* rhombohedral Sr10P5BrCl4 (space group R-3m): ML-r2SCAN meta-GGA spacing of the two lowest CBs 0.1 eV
* monoclinic Rb(H3PO4)(H2PO4) (space group P21/c): ML-r2SCAN meta-GGA spacing of the two lowest CBs 1.1 eV
* K3RbCe2Sc2Te2Se7 (space group Pc): ML-r2SCAN+rVV10 spacing of the two lowest CBs 0.0 eV
* rhombohedral Ga(OH)3 (space group R-3): ML-r2SCAN meta-GGA spacing of the two lowest CBs 3.7 eV